Crystal & Symmetry & Method & Pugh's ratio B/G \\
\hline
barium zinc aluminum germanide BaZn$_2$AlGe & I4cm & ML-r²SCAN & 1.5 \\
Ca$_3$Ag$_4$In$_2$ intermetallic & P3m1 & ML-r²SCAN & 2.5 \\
SrAu2Ga2 & P21/c & ML-r²SCAN & 3.2 \\
Ra3LaCo2Sb12 & P42/nmc & ML-r2SCAN+rVV10 & 1.8 \\
YCrNi & Imma & ML-r²SCAN & 2.2 \\
NbCrCu$_4$ intermetallic & Cm & ML-r²SCAN & 2.4 \\
HfMg$_2$Ag intermetallic & Cmcm & ML-r²SCAN & 2.2 \\
BaScVF6 & P3m1 & ML-r2SCAN+U & 2.8 \\
Cr$_4$InGeC$_2$ & I-43m & ML-r²SCAN & 1.5 \\
gallium manganese yttrium telluride GaMnYTe$_3$ & Cm & ML-r2SCAN+rVV10 & 2.2 \\
Zr$_6$RuW$_5$ intermetallic & Aem2 & ML-r²SCAN & 3.2 \\
TaWRu$_6$ intermetallic & Cmmm & ML-r²SCAN & 2.1 \\
NiAu$_2$O$_2$(SeO$_4$) & C2/c & ML-r2SCAN+U & 2.5 \\
La$_2$Zn$_7$Al$_3$ intermetallic & P2/m & ML-r²SCAN & 1.6 \\
PtGaZn$_4$ intermetallic & P4/mmm & ML-r²SCAN & 3.9 \\
Mg3BeTe4 & P-43m & ML-r2SCAN+rVV10 & 2.5 \\
H$_7$N$_4$O$_{12}$F$_7$ & P-1 & ML-r2SCAN+rVV10 & 2.1 \\
AgSbTe3 & P-1 & ML-r2SCAN+rVV10 & 2.5 \\
calcium gallium germanide Ca$_3$Ga$_2$Ge$_2$ & C2/m & ML-r²SCAN & 1.4 \\
Y$_8$Ge$_5$Sb & I-4 & ML-r²SCAN & 1.7 \\
Bi2MoO6 & Pbca & ML-r²SCAN & 1.3 \\
strontium scandium oxide SrSc$_2$O$_4$ & P-1 & ML-r²SCAN & 1.9 \\
Y$_3$ZnIn$_2$CoRh$_{10}$ & P-6m2 & ML-r²SCAN & 3.0 \\
Y$_4$SnPS$_2$ & P2/m & ML-r²SCAN & 1.6 \\